Surrogate-model predictions (not first-principles results).

cubic BiP3O6 in P4332 by ML-r²SCAN → incompressibility 12 GPa
TaGe2/Ga2AsSb (110) Schottky junction by ML-r²SCAN → specific interfacial energy 1.1 J/m^2
orthorhombic KLiO2 in Cmc21 by ML-HSE06 → predicted bandgap 4.5 eV
Fm-3m Co2MnSi(110) on Pmc21 AlGaN2(100) [wurtzite (11-20)] by ML-r²SCAN+rVV10 with HSE06 band edges (remark: this method failed a lab check) → Schottky barrier Φ_n 1.9 eV